Estimates, from a fitted model

Subject: TeGeO4 ML-estimated highest Γ-point phonon frequency
Hi, the value is 25.4 THz.
The ML-estimated highest Γ-point phonon frequency of ordered Mg0.5Zn0.5F2 is close to 15.7 THz.
The ML-estimated maximum zone-centre phonon frequency exhibited by GaAs0.39P0.61 is 375 cm^-1.
CsEr6GaI12 / ML-estimated maximum zone-centre phonon frequency / 183 cm⁻¹
Among its properties, CsSe2Br has an ML-estimated highest optical phonon frequency of 242 cm⁻¹.